Ba2IrAuRh in No. 194 by ML-r²SCAN => predicted band gap including spin-orbit coupling 0.00 eV